TbPtIn in No. 189
functional: ML-r²SCAN
remark: 4f levels left out
estimated VBM–CBM gap: 0.0 eV

CePo3TeO11 in No. 14
functional: ML-r²SCAN
effective hole mass: 2.3 m_e

amorphous Ge26P6Se68
functional: ML-r²SCAN+rVV10
remark: a learned potential made the glass
Young's modulus: 14 GPa

Ca2Ta2O7 in Cmcm, neutral O vacancy, O-rich
functional: ML-r²SCAN
ΔEf: 6.4 eV

Hg4Te3S in No. 115
functional: ML-r²SCAN
incompressibility: 43 GPa

Mg2CdSe3 in Cc, at 300 K
functional: ML-r²SCAN+rVV10
lattice contribution to thermal conductivity in the isotopically pure limit: 6 W/mK

amorphous Al0.65La0.22Hf0.13O1.565
functional: ML-r²SCAN+rVV10
remark: a learned potential made the glass
material density: 5.0 g/cm3

Hf6Ru5Rh in No. 71
functional: ML-r²SCAN
shear modulus G: 95 GPa

I41/amd LuVO4(110) on P63/mmc BaAgSb(0001), fit 2
functional: ML-r²SCAN+rVV10
remark: this method failed a lab check
work of interfacial separation: 0.7 J m⁻²

MgScNb2N5 in No. 10, (103) surface, from the bulk band edges
functional: ML-HSE
ionisation energy: 5.0 eV

La2Ce4MoAu2N4 in No. 107, (001) surface
functional: ML-RPBE
*CO adsorption energy ΔE from RPBE: -1.1 eV

I4/m Nb21S8 (110) on top of Cmcm InI (010)
functional: ML-r²SCAN+rVV10
remark: this method failed a lab check
work of interfacial separation: 1.6 J m⁻²

Mg4P5 in No. 12, Vac_P^{0} center, P-rich
functional: ML-r²SCAN
ΔEf: 1.4 eV

Zn5In2S8 in No. 119
functional: ML-r²SCAN
formation enthalpy: -0.9 eV/atom

Bi in No. 166, isolated Pd solute atom
functional: ML-r²SCAN+rVV10
impurity solution energy relative to its pure element: 0.7 eV

Gd2Tl6As2Pd in P63mc
functional: ML-r²SCAN
formation enthalpy: -0.5 eV/atom